These calculated values have been blurred a little, so none is exact

{"compound": "β-Ga2O3", "system": "S substituting for O", "method": "approximate HSE06", "+2/0 thermodynamic level (from VBM) [eV]": 1.87}
{"compound": "c-BN", "system": "nearest-neighbor pair of interstitial hydrogen and beryllium in place of one boron atom", "method": "approximate HSE06", "location of ε(0/-2) above the valence band edge [eV]": 5.66}
{"compound": "4H-SiC", "system": "C_Si substitution paired with a C interstitial", "method": "approximate HSE06", "+2/+1 thermodynamic level (from VBM) [eV]": 1.47}
{"compound": "polar orthorhombic HfO2", "system": "F_O substitution", "method": "approximate HSE06", "+1/-1 charge-state transition energy above the VBM [eV]": 5.56}
{"compound": "wurtzite AlN", "space_group": "P63mc", "system": "Ge_Al-Li_Al pair", "method": "approximate HSE06", "0/-1 level, VBM-referenced [eV]": 1.77}
{"compound": "quartz (SiO2)", "space_group": "P3221", "system": "substitutional Mg on the Si sublattice next to a F_i interstitial", "method": "approximate HSE06", "remark": "Mg_Si–F_i(-1) can rearrange into a lower defect; Mg_Si–F_i can rearrange into a lower defect", "ε(-1/-2) referenced to the valence band edge [eV]": 3.84}
{"compound": "Hf0.5Zr0.5O2 in hafnia's polar orthorhombic form, with Hf and Zr in alternate (001) planes", "system": "La_Zr-Sr_Hf complex", "method": "approximate HSE06", "remark": "the host may rearrange around La_Zr–Sr_Hf(+2); the host may rearrange around La_Zr–Sr_Hf(+1)", "E(+2/+1) − E_VBM [eV]": 0.3}
{"compound": "monoclinic ZrO2", "system": "single C atom replacing O in the first coordination shell of La substituting for Zr", "method": "approximate HSE06", "remark": "the host may rearrange around C_O–La_Zr(+5); C_O–La_Zr(+5) may not be converged", "energy of the +5/+3 transition above the valence band top [eV]": 2.07}
{"compound": "alpha-quartz GeO2", "system": "single Al atom replacing Ge in the first coordination shell of substitutional Hf on the Ge site", "method": "approximate HSE06", "remark": "the host may rearrange around Al_Ge–Hf_Ge(+1)", "thermodynamic +1/0 level above the valence band [eV]": 0.23}